Estimates for ideal, clean interfaces

compound  functional  remark  work of separation [J/m²]
Pm-3m YZn(110) on Pnma Co2Si(100)  surrogate r2SCAN+rVV10  -  3.8
Fe(110) on MgO(110) (rock salt structure)  surrogate r2SCAN+rVV10  this method failed a lab check: a work of adhesion's change between two substrates  2.1
PtGe(001) (Pnma)/Ag2F(10-10) (P-3m1) stack  surrogate r2SCAN+rVV10  -  1.8
Os(10-10) (P63/mmc)/CoSi2(110) (Fm-3m) stack  surrogate r2SCAN+rVV10  -  5.2
V2GaC(0001) (P63/mmc)/Cu3Ge(001) (Pmmn) stack  surrogate r2SCAN+rVV10  -  4.1
BiNbO4(100) (Pnna)/HfO2(011) (Pbca) stack  surrogate r2SCAN+rVV10  -  1.8
HfRu(110) (Pm-3m)/MoP(0001) (P-6m2) stack  surrogate r2SCAN+rVV10  -  4.9
Mo(110) (Im-3m)/Cu(111) (Fm-3m) stack  surrogate r2SCAN+rVV10  -  4.1
Ti2C(100) (Fd-3m)/MgO(100) (Fm-3m) stack  surrogate r2SCAN+rVV10  this method failed a lab check: work of separation  2.4
Cmcm CrB(010) on Pnma ZrGe(001)  surrogate r2SCAN+rVV10  -  3.4
Pt3Ge2(101) (Pnma)/SrWO4(112) (I41/a) stack  surrogate r2SCAN+rVV10  this method failed a lab check: work of separation  0.6
Nb(111) (Im-3m)/MoO2(10-1) (P21/c) stack  surrogate r2SCAN+rVV10  -  3.4
RuAl(110) on GeO2(101) (rutile structure)  surrogate r2SCAN+rVV10  this method failed a lab check: a work of adhesion's change between two substrates  2.9
P4/nmm Ta2Se(001) on C2/m In2Si2O7(110)  surrogate r2SCAN+rVV10  this method failed a lab check: work of separation  0.6
MgGeN2(100) (Pna21)/C(111) (Fd-3m) stack  surrogate r2SCAN+rVV10  -  3.5
Tl(0001)–B-terminated ReB2(0001) (rhenium diboride type) interface  surrogate r2SCAN+rVV10  this method has passed no lab check, and failed one on pairs that react  1
Co2AlSi2(11-20) (P-3m1)/Hf(0001) (P63/mmc) stack  surrogate r2SCAN+rVV10  -  4.2
TbZn(110) (Pm-3m)/HfS3(001) (P21/m) stack  surrogate r2SCAN+rVV10  this method failed a lab check: work of separation  2.2
Sr(001) on Ga2O3(0001) (corundum structure)  surrogate r2SCAN+rVV10  this method failed a lab check: a work of adhesion's change between two substrates  2.4
Fm-3m SrSe(100) on P42/mnm ZnF2(100)  surrogate r2SCAN+rVV10  -  0.6
CsICl2(10-11) (R-3m)/Ag2BaSnS4(010) (I222) stack  surrogate r2SCAN+rVV10  -  0.5
P4/mmm MnPd(110) on Fm-3m ZrB12(111)  surrogate r2SCAN+rVV10  -  4
TaNi2(001) (I4/mmm)/CdAs2(100) (I4122) stack  surrogate r2SCAN+rVV10  this method failed a lab check: work of separation  2.6
ZrB2(10-11) (P6/mmm)/BaSrTi2O6(100) (I4mm) [perovskite (110)] stack  surrogate r2SCAN+rVV10  this method failed a lab check: work of separation  1.8
Cu3Au(111) (Pm-3m)/MgPd(111) (Pm-3m) stack  surrogate r2SCAN+rVV10  -  2.7
InP(100) (F-43m)/AgGaS2(101) (I-42d) stack  surrogate r2SCAN+rVV10  -  0.9
Fm-3m Al(110) on Pm-3m CoGa(110)  surrogate r2SCAN+rVV10  -  3.2
Hf2Si(001) (I4/mcm)/WB(001) (I41/amd) stack  surrogate r2SCAN+rVV10  -  4.7
P4/nmm Ta2Se(001) on Fm-3m CoO(100)  surrogate r2SCAN+rVV10  this method failed a lab check: work of separation  0.8
MnF2(110) (P42/mnm)/SrCl2(110) (Fm-3m) stack  surrogate r2SCAN+rVV10  -  0.6
PaIr3(110) (Pm-3m)/PbS(100) (Fm-3m) stack  surrogate r2SCAN+rVV10  this method failed a lab check: work of separation  2.3
Cu3Au(100) (Pm-3m)/Nb3Sn(100) (Pm-3n) stack  surrogate r2SCAN+rVV10  -  3.6